Properties predicted by machine learning for materials that may not exist

largely disordered CaOs deposited on ZrO2 by ML-r²SCAN (remark: a learned potential made the glass) → unrelaxed W_sep 4.12 J/m²